monolayer SnSe on ZrTe2 was studied in ML-r2SCAN+rVV10 with HSE06 band edges (remark: this method failed a lab check), where its ΦBn equals 1.5 eV.
monolayer WSSe (S side down) on NiSi2(110) was studied in ML-r2SCAN+rVV10 with HSE06 band edges (remark: this method failed a lab check), where its ΦBn equals 0.9 eV.
a VTe2 contact to ML WS2 was studied in ML-r2SCAN+rVV10 with HSE06 band edges (remark: this method failed a lab check), where its ΦBn equals 1.1 eV.
Within ML-r2SCAN+rVV10 with HSE06 band edges, an In (001) contact to ML BiOI (remark: this method failed a lab check) is found to have a ΦBn of -0.4 eV.
Within ML-r2SCAN+rVV10 with HSE06 band edges, monolayer h-BN on Sb(01-12) (remark: this method failed a lab check) is found to have a ΦBn of 3.0 eV.
a ZrC (100) contact to ML α-In2Se3 (tetrahedral In down) was studied in ML-r2SCAN+rVV10 with HSE06 band edges (remark: this method failed a lab check), where its ΦBn equals 0.2 eV.
an Os (10-10) contact to ML α-In2Se3 (tetrahedral In down) was studied in ML-r2SCAN+rVV10 with HSE06 band edges (remark: this method failed a lab check), where its ΦBn equals 0.2 eV.
a Fe (110) contact to ML h-BN was studied in ML-r2SCAN+rVV10 with HSE06 band edges (remark: this method failed a lab check), where its ΦBn equals 2.2 eV.
a Tl (0001) contact to ML PtSe2 was studied in ML-r2SCAN+rVV10 with HSE06 band edges (remark: this method failed a lab check), where its ΦBn equals 0.6 eV.
a Ga (010) contact to ML MoSi2N4 was studied in ML-r2SCAN+rVV10 with HSE06 band edges (remark: this method failed a lab check), where its ΦBn equals 0.8 eV.
Within ML-r2SCAN+rVV10 with HSE06 band edges, a graphite contact to ML PdSe2 (remark: this method failed a lab check) is found to have a ΦBn of 1.0 eV.
a graphite contact to ML GeSe was studied in ML-r2SCAN+rVV10 with HSE06 band edges (remark: this method failed a lab check), where its ΦBn equals 1.4 eV.
a Rh (100) contact to ML Sb2Te3 was studied in ML-r2SCAN+rVV10 with HSE06 band edges (remark: this method failed a lab check), where its ΦBn equals -0.1 eV.
monolayer BiOCl on PdTe2 was studied in ML-r2SCAN+rVV10 with HSE06 band edges (remark: this method failed a lab check), where its ΦBn equals 0.1 eV.
a PtTe2 contact to ML Bi2Te3 was studied in ML-r2SCAN+rVV10 with HSE06 band edges (remark: this method failed a lab check), where its ΦBn equals -0.6 eV.
Within ML-r2SCAN+rVV10 with HSE06 band edges, a Pt (100) contact to ML BiOBr (remark: this method failed a lab check) is found to have a ΦBn of -0.2 eV.
a TaN (100) contact to ML phosphorene was studied in ML-r2SCAN+rVV10 with HSE06 band edges (remark: this method failed a lab check), where its ΦBn equals 0.4 eV.
monolayer MoTe2 on NbC(100) was studied in ML-r2SCAN+rVV10 with HSE06 band edges (remark: this method failed a lab check), where its ΦBn equals 0.3 eV.
Within ML-r2SCAN+rVV10 with HSE06 band edges, monolayer BiOI on Sn(100) (remark: this method failed a lab check) is found to have a ΦBn of -0.3 eV.
Within ML-r2SCAN+rVV10 with HSE06 band edges, a PdTe2 contact to ML Sb2Te3 (remark: this method failed a lab check) is found to have a ΦBn of 0.1 eV.
Within ML-r2SCAN+rVV10 with HSE06 band edges, a NiSi2 (110) contact to ML GaTe (remark: this method failed a lab check) is found to have a ΦBn of 0.9 eV.
a NbN (100) contact to ML SnS was studied in ML-r2SCAN+rVV10 with HSE06 band edges (remark: this method failed a lab check), where its ΦBn equals 0.5 eV.
monolayer MoTe2 on Sc(10-10) was studied in ML-r2SCAN+rVV10 with HSE06 band edges (remark: this method failed a lab check), where its ΦBn equals 0.8 eV.
Within ML-r2SCAN+rVV10 with HSE06 band edges, a RhTe2 contact to ML phosphorene (remark: this method failed a lab check) is found to have a ΦBn of 1.1 eV.
Within ML-r2SCAN+rVV10 with HSE06 band edges, monolayer MoTe2 on Au(111) (remark: this method failed a lab check) is found to have a ΦBn of 0.6 eV.
an Au (110) contact to ML BiOCl was studied in ML-r2SCAN+rVV10 with HSE06 band edges (remark: this method failed a lab check), where its ΦBn equals -0.1 eV.
Within ML-r2SCAN+rVV10 with HSE06 band edges, a Cd (0001) contact to ML PtS2 (remark: this method failed a lab check) is found to have a ΦBn of 0.6 eV.
a RuO2 (110) contact to ML PdSe2 was studied in ML-r2SCAN+rVV10 with HSE06 band edges (remark: this method failed a lab check), where its ΦBn equals 1.3 eV.
Within ML-r2SCAN+rVV10 with HSE06 band edges, monolayer SnS2 on RuAl(110) (remark: this method failed a lab check) is found to have a ΦBn of 0.8 eV.
Within ML-r2SCAN+rVV10 with HSE06 band edges, a Ni (100) contact to ML MoSi2N4 (remark: this method failed a lab check) is found to have a ΦBn of 0.0 eV.
Within ML-r2SCAN+rVV10 with HSE06 band edges, a Ta2Se contact to ML HfSe2 (remark: this method failed a lab check) is found to have a ΦBn of 0.2 eV.
an Ag (111) contact to ML Bi2Te3 was studied in ML-r2SCAN+rVV10 with HSE06 band edges (remark: this method failed a lab check), where its ΦBn equals -0.8 eV.